Properties predicted by machine learning for real and hypothetical materials (not simulated directly):

When the junction between Al₀.₇₅In₀.₂₅Sb and Hg₀.₀₆₂₅Cd₀.₉₃₇₅S₀.₇₅Se₀.₂₅, coherently strained to (001)-oriented In₀.₅₆₂₅Al₀.₄₃₇₅As is calculated with ML-HSE06 with spin–orbit coupling, the predicted band gap of Hg₀.₀₆₂₅Cd₀.₉₃₇₅S₀.₇₅Se₀.₂₅ is 1.7 eV.